Estimated by a model fitted to DFT

Within surrogate r²SCAN, Asᵢ migration in ZnO (q=-1) is found to have a migration barrier of 1.01 eV. Within ML-predicted HSE06, In on La's site next to interstitial N in hexagonal La2O3 (P-3m1) (remark: shallow levels aren't counted) is found to have a transition level above valence band (+3/+2) of 1.48 eV. Within estimated HSE06, Ba at the C position complexed with N at the C position in 4H-SiC (remark: shallow levels aren't counted) is found to have a transition level below conduction band (+3/+2) of 2.62 eV. Sᵢ migration in rhombohedral YOF (q=-2) was studied in ML-predicted r²SCAN, where its migration barrier equals 1.87 eV. Nb on Mg's site next to Y on Mg's site in MgO (Fm-3m) was studied in estimated HSE06, where its binding energy (positive if they attract) (between neutral defects) equals 0.68 eV. Be at the Ge position complexed with N at the Si position in zinc-blende SiGe (chemically ordered alloy) was studied in ML-predicted HSE06, where its binding energy (positive if they attract) (Fermi level at the conduction band's bottom) equals 0.16 eV. A substitutional Sn atom complexed with an interstitial Cl atom in C (Fd-3m) was studied in ML-estimated HSE06 (remark: shallow levels aren't counted), where its transition level above valence band (+1/0) equals 2.88 eV. Cu on Si's site next to N on O's site in α-quartz SiO2 (P3221) was studied in ML-estimated HSE06, where its binding energy (positive if they attract) (Cu_Si(-2) + N_O(-1) → Cu_Si–N_O(-3)) equals -0.85 eV.